# Surrogate-model predictions for materials that may not exist

Within ML-RPBE, the (0001) face of B9Ca6Mo3Os3Sr2 (P6_3mc) is found to have an adsorption energy of N by RPBE of -0.57 eV.